Surrogate-model predictions for known or invented materials.

orthorhombic Ho4GeO8 [Pnma] was studied in ML-r²SCAN, where its widest phononic band gap equals 44 cm-1.
orthorhombic CeTeCl [Pmmn] was studied in ML-r²SCAN+rVV10, where its widest phononic band gap equals 7 cm-1.
Cu3ScSe4 [P-43m] was studied in ML-r²SCAN, where its widest phononic band gap equals 62 cm-1.
Within ML-r²SCAN+U, triclinic Li6V2O7 [P-1] is found to have a widest phononic band gap of 0 cm-1.
orthorhombic Cu2MgZrO4 [Pbcm] was studied in ML-r²SCAN, where its widest phononic band gap equals 23 cm-1.
Within ML-r²SCAN+rVV10, trigonal WTeSe [P-3m1] is found to have a widest phononic band gap of 11 cm-1.
monoclinic Sc2GeO5 [C2/c] was studied in ML-r²SCAN, where its widest phononic band gap equals 42 cm-1.
monoclinic Sr6In2Ge2Te4S9 [P21/m] was studied in ML-r²SCAN+rVV10, where its widest phononic band gap equals 46 cm-1.
trigonal Th2(CN2)N2 [P-3m1] was studied in ML-r²SCAN, where its widest phononic band gap equals 740 cm-1.
tetragonal BaEr2PtO5 [P4/mbm] was studied in ML-r²SCAN, where its widest phononic band gap equals 138 cm-1.
Within ML-r²SCAN, orthorhombic La2NiGeRh2N2 [Cmc21] is found to have a widest phononic band gap of 93 cm-1.
RaSr2CuO2F4 [Pna21] was studied in ML-r²SCAN, where its widest phononic band gap equals 24 cm-1.
La6Zn6Cu4O21 [P-4m2] was studied in ML-r²SCAN, where its widest phononic band gap equals 1 cm-1.
Within ML-r²SCAN, tetragonal SrLa2Sn6As6 [I4/mmm] is found to have a widest phononic band gap of 5 cm-1.
Within ML-r²SCAN+rVV10, monoclinic EuI2 is found to have a widest phononic band gap of 1 cm-1.
Within ML-r²SCAN+U, triclinic MnSbO2(PO4) [P-1] is found to have a widest phononic band gap of 209 cm-1.
monoclinic CuOsTeO6 [C2/c] was studied in ML-r²SCAN, where its widest phononic band gap equals 40 cm-1.
tetragonal Cs4SnS4 [P-421c] was studied in ML-r²SCAN, where its widest phononic band gap equals 108 cm-1.
trigonal BaTi5Cd2Bi2Sb [P-3m1] was studied in ML-r²SCAN+rVV10, where its widest phononic band gap equals 14 cm-1.
Within ML-r²SCAN, AlCo5Ti4 [P4/mmm] is found to have a widest phononic band gap of 8 cm-1.
Within ML-r²SCAN, hexagonal Ta2SnC [P63/mmc] is found to have a widest phononic band gap of 329 cm-1.
Within ML-r²SCAN+rVV10, RuGeI6 [P-31c] is found to have a widest phononic band gap of 24 cm-1.
Within ML-r²SCAN, triclinic RuP3O9 [P-1] is found to have a widest phononic band gap of 109 cm-1.
Within ML-r²SCAN, orthorhombic OPd5 [Cmmm] is found to have a widest phononic band gap of 91 cm-1.
triclinic NaTaO3 [P-1] was studied in ML-r²SCAN, where its widest phononic band gap equals 10 cm-1.
Within ML-r²SCAN+U, LiMoO2 [Pmmn] is found to have a widest phononic band gap of 7 cm-1.
tetragonal Ba6Te2Se3S [I4mm] was studied in ML-r²SCAN+rVV10, where its widest phononic band gap equals 1 cm-1.
Within ML-r²SCAN, Ni2TiFe [Fm-3m] is found to have a widest phononic band gap of 6 cm-1.
monoclinic GeAl2Cl8 [P2/c] was studied in ML-r²SCAN+rVV10, where its widest phononic band gap equals 112 cm-1.
ZnCoHg3S5 [I-42m] was studied in ML-r²SCAN, where its widest phononic band gap equals 48 cm-1.
Within ML-r²SCAN, A-type Tm2SiO5 is found to have a widest phononic band gap of 219 cm-1.
NaMoAsO4 [Pm] was studied in ML-r²SCAN+U, where its widest phononic band gap equals 47 cm-1.